Estimates for ideal, clean interfaces

With ML-estimated r2SCAN+rVV10, we obtain for P4/mmm BaNb4O6(001) on F-43m ZnTe(110) (remark: this method failed a lab check: work of separation) an ideal work of separation of 0.6 J m-2.
With ML-estimated r2SCAN+rVV10, we obtain for Ga(010) on Al-ended Nb2AlC(0001) (211 MAX structure) (remark: this method has passed no lab check, and failed one on pairs that react) an ideal work of separation of 2.4 J m-2.
With ML-estimated r2SCAN+rVV10, we obtain for Al(111) on WSi2(101) (molybdenum disilicide structure) (remark: this method has passed no lab check, and failed one on pairs that react) an ideal work of separation of 2.4 J m-2.
Calculations on a palladium diantimonide (111)/SrPd2(111) stack with ML-estimated r2SCAN+rVV10 yield an ideal work of separation of 2.4 J m-2.
Calculations on an iridium(111)/Nb3Te(100) stack with ML-estimated r2SCAN+rVV10 yield an ideal work of separation of 4.8 J m-2.
Calculations on a titanium aluminide (001)/platinum(II) sulfide (101) stack with ML-estimated r2SCAN+rVV10 (remark: this method failed a lab check: work of separation) yield an ideal work of separation of 3.9 J m-2.
With ML-estimated r2SCAN+rVV10, we obtain for Im-3m Li(111) on P6/mmm HfB2(0001) an ideal work of separation of 3.8 J m-2.
With ML-estimated r2SCAN+rVV10, we obtain for P-6m2 MoP(0001) on F-43m GaAs(100) (remark: this method failed a lab check: work of separation) an ideal work of separation of 3.4 J m-2.
With ML-estimated r2SCAN+rVV10, we obtain for a Gd2BiO2(001)/zirconium disilicide (010) stack an ideal work of separation of 2.7 J m-2.
With ML-estimated r2SCAN+rVV10, we obtain for a SrHg(110)/silver(110) stack an ideal work of separation of 1.8 J m-2.
With ML-estimated r2SCAN+rVV10, we obtain for a FeNi3(100)/holmium(10-11) stack an ideal work of separation of 3.8 J m-2.
With ML-estimated r2SCAN+rVV10, we obtain for a zirconium(10-10)/zirconium monosulfide (001) stack an ideal work of separation of 2.2 J m-2.
With ML-estimated r2SCAN+rVV10, we obtain for a Ru2B3(10-10)/CdZnTe2(100) [zincblende (110)] stack (remark: this method failed a lab check: work of separation) an ideal work of separation of 1.2 J m-2.
With ML-estimated r2SCAN+rVV10, we obtain for P63/mcm Ti5Si3(10-10) on Cmcm CaPtO3(110) (remark: this method failed a lab check: work of separation) an ideal work of separation of 5.9 J m-2.
Calculations on a Nb3Au(111)/hexagonal silicon nitride (0001) stack with ML-estimated r2SCAN+rVV10 (remark: this method failed a lab check: work of separation) yield an ideal work of separation of 3.9 J m-2.
With ML-estimated r2SCAN+rVV10, we obtain for zinc(0001) on rock salt-type hafnium nitride (110) (remark: this method has passed no lab check, and failed one on pairs that react) an ideal work of separation of 2.3 J m-2.